Machine-learning estimates, not calculations

According to surrogate HSE06, N on O's site next to interstitial Cr in monoclinic HfO2 (P21/c) has a binding energy (positive if they attract) (N_O(-1) + Cr_i(+2) → N_O–Cr_i(+1)) of 1.29 eV.
At the surrogate HSE06 level, scandium replacing hafnium paired with a hafnium vacancy (ScHf–VHf) in monoclinic ordered Hf0.5Zr0.5O2 (Pc, No. 7) (ordered alloy structure) shows a binding energy (positive if they attract) (Fermi level at the host's own trapped hole's level) of 0.58 eV.
According to ML-predicted HSE06, calcium replacing cadmium paired with iodine replacing tellurium (CaCd–ITe) in zinc-blende cadmium telluride has a binding energy (positive if they attract) (Fermi level at the conduction band's bottom) of 0.18 eV.
According to ML-predicted HSE06, fluorine replacing oxygen paired with manganese replacing germanium (FO–MnGe) in hexagonal germania has a binding energy (positive if they attract) (between neutral defects) of 2.56 eV.
According to ML-estimated HSE06, tungsten replacing boron paired with oxygen at an interstitial site (W_B–O_i) in hexagonal boron nitride has a binding energy (positive if they attract) (W_B(+1) + O_i(-2) → W_B–O_i(-1)) of 4.15 eV.
According to ML-HSE06, As on O's site next to interstitial Na in InGaZnO4 (P2/m) (an ordered alloy) has a binding energy (positive if they attract) (Fermi level at the conduction band's bottom) of 0.66 eV.
At the surrogate HSE06 level, a zirconium-on-oxygen antisite defect paired with cobalt at an interstitial site (Zr_O–Co_i) in zircon (ZrSiO4) shows a binding energy (positive if they attract) (Zr_O(-2) + Co_i(-1) → Zr_O–Co_i(-3)) of 0.98 eV.
According to ML-predicted HSE06, fluorine replacing arsenic paired with sodium replacing boron (FAs–NaB) in zinc-blende boron arsenide has a binding energy (positive if they attract) (F_As(0) + Na_B(-2) → F_As–Na_B(-2)) of 2.77 eV.
According to ML-estimated HSE06, selenium replacing oxygen paired with strontium replacing silicon (SeO–SrSi) in alpha-quartz silica has a binding energy (positive if they attract) (Se_O(0) + Sr_Si(-2) → Se_O–Sr_Si(-2)) of 0.75 eV.
According to ML-HSE06, Fe on Al's site next to interstitial H in wurtzite AlN (P63mc) has a binding energy (positive if they attract) (Fe_Al(-1) + H_i(-1) → Fe_Al–H_i(-2)) of -0.21 eV.
According to ML-predicted HSE06, Ba on Sn's site next to interstitial K in alpha-SnO (P4/nmm) has a binding energy (positive if they attract) (Ba_Sn(0) + K_i(+1) → Ba_Sn–K_i(+1)) of 0.07 eV.
According to ML-HSE06, tellurium replacing oxygen paired with titanium replacing zirconium (TeO–TiZr) in monoclinic zirconium dioxide has a binding energy (positive if they attract) (Fermi level at mid-gap) of 0.98 eV.
According to surrogate HSE06, Ca on Ga's site next to Sc on Ga's site in wurtzite GaN (P63mc) has a binding energy (positive if they attract) (Fermi level at the valence band's top) of 0.07 eV.
At the ML-HSE06 level, Fe on Ga's site next to Y on Ga's site in zinc-blende GaAs (F-43m) shows a binding energy (positive if they attract) (between neutral defects) of 0.09 eV.
According to estimated HSE06, arsenic replacing indium paired with an indium vacancy (AsIn–VIn) in bixbyite indium(III) oxide (Ia-3, No. 206) has a binding energy (positive if they attract) (As_In(+2) + v_In(0) → As_In–v_In(+2)) of 1.14 eV.
According to estimated HSE06, silver replacing indium paired with sulfur replacing arsenic (AgIn–SAs) in CuAu-I ordered In0.5Ga0.5As (P-4m2, No. 115) (ordered alloy structure) has a binding energy (positive if they attract) (Ag_In(-1) + S_As(+1) → Ag_In–S_As(0)) of 0.6 eV.